A fitted model's guesses for real and hypothetical materials (not simulated directly):

Formula, Space group, Method, Shear modulus [GPa]
PtBi2Co2Zn8Sc6, No. 5, ML-DFT-r2SCAN, 44.5